Output of a DFT surrogate:

formula	space group	method	remark	highest optical phonon frequency at Γ [cm⁻¹]
Cs2TaSe4	P21/m	ML-r2SCAN+rVV10	without LO-TO splitting	322
Sr$_{3}$Ga$_{2}$Se$_{6}$	P$\bar{1}$, no. 2	ML-r2SCAN	without LO-TO splitting	278
NaPbAlF$_{6}$	P$\bar{3}$1c, no. 163	ML-r2SCAN	without LO-TO splitting	588
Li$_{2}$NaMnO$_{4}$	P2$_{1}$/m, no. 11	ML-r2SCAN+U	without LO-TO splitting	859
Si$_{2}$H$_{6}$Se	Pna2$_{1}$, no. 33	ML-r2SCAN+rVV10	without LO-TO splitting	2185
Cs$_{4}$LiGe$_{8}$TeBr$_{19}$	P1, no. 1	ML-HSEsol	without LO-TO splitting	288
MgP$_{2}$Se$_{6}$	R3, no. 146	ML-r2SCAN+rVV10	without LO-TO splitting	471
Ge3ZrO8	P-42m	ML-PBEsol	without LO-TO splitting	841
Ca$_{3}$Mg$_{3}$Ta$_{4}$As$_{2}$O$_{21}$	P$\bar{1}$, no. 2	ML-r2SCAN	without LO-TO splitting	856
LaAgCuSnSe$_{4}$	C2, no. 5	ML-r2SCAN+rVV10	without LO-TO splitting	214
MgCuO₂	Cmmm	ML-r2SCAN	without LO-TO splitting	588
ZnFe2(ScO4)2(OH)2	P21/c	ML-r2SCAN+U	without LO-TO splitting	3687
potassium tetrathiomolybdate	R$\bar{3}$m, no. 166	ML-r2SCAN	without LO-TO splitting	502
Ba3C12O2	P-3m1	ML-r2SCAN	without LO-TO splitting	1418
Sr$_{3}$NiO$_{4}$	Cmme, no. 67	ML-r2SCAN	without LO-TO splitting	581
Sr$_{5}$Ga$_{6}$O$_{14}$	Cmc2$_{1}$, no. 36	ML-r2SCAN+rVV10	without LO-TO splitting	769
Cs$_{3}$Mo$_{2}$N$_{5}$	I4$_{1}$, no. 80	ML-r2SCAN+rVV10	without LO-TO splitting	1034
WRu$_{3}$	P6$_{3}$/mmc, no. 194	ML-r2SCAN	without LO-TO splitting	236
NiTiV$_{2}$O$_{8}$	C2/m, no. 12	ML-r2SCAN	without LO-TO splitting	964
BeAl2O4	Cmcm	ML-r2SCAN	without LO-TO splitting	950
ordered CaCdTe$_{0.5}$Se$_{1.5}$	C2, no. 5	ML-HSEsol	without LO-TO splitting	232
C$_{14}$H$_{8}$N$_{2}$O$_{6}$U	P$\bar{1}$, no. 2	ML-r2SCAN+rVV10	without LO-TO splitting	3269
CaGaTaO$_{5}$	C2/c, no. 15	ML-r2SCAN	without LO-TO splitting	898
NaCa$_{2}$ScO$_{4}$	Cmmm, no. 65	ML-r2SCAN	without LO-TO splitting	546